Estimated by a model fitted to DFT

- P-43m Cu3VS4(110) with a P4_2/m PdS(110) overlayer: estimated r2SCAN+rVV10 work of separation 0.69 J/m²
- Fm-3m CsF(100) with a Pm-3m RuAl(110) overlayer: estimated r2SCAN+rVV10 (remark: this method failed a lab check: work of separation) work of separation 0.48 J/m²
- P6_3/mmc MnAs(10-10) with a Cmcm YSi(111) overlayer: estimated r2SCAN+rVV10 work of separation 1.71 J/m²
- P2_12_12_1 ZnO2H2(001) with a P-31m CdAs2O6(10-10) overlayer: estimated r2SCAN+rVV10 work of separation 1.45 J/m²
- Pnma Sr3SiO(100) with a P6_3/mmc Tc(0001) overlayer: estimated r2SCAN+rVV10 (remark: this method failed a lab check: work of separation) work of separation 1.69 J/m²
- I4_1/amd TiO2(101) with a Fddd Ag2SeO4(001) overlayer: estimated r2SCAN+rVV10 work of separation 0.87 J/m²
- Cc Cu2GeSe3(010) on Cmce P(010): estimated r2SCAN+rVV10 work of separation 0.24 J/m²
- P6_3/mcm Zr5Al3C(10-10) with a Fm-3m Ni(100) overlayer: estimated r2SCAN+rVV10 work of separation 4.28 J/m²
- Fm-3m Cu(100) with a Fm-3m YB12(111) overlayer: estimated r2SCAN+rVV10 work of separation 3.86 J/m²
- Cmcm CsCuO(100) on Pnma Mg2SiO4(010): estimated r2SCAN+rVV10 work of separation 1.33 J/m²
- Pm-3m YAg(100) with a Pm-3m Ni3Ge(100) overlayer: estimated r2SCAN+rVV10 work of separation 4.36 J/m²
- Pmn2_1 Cu2ZnSiS4(110) with a Pnma BaCu2Se2(001) overlayer: estimated r2SCAN+rVV10 work of separation 0.79 J/m²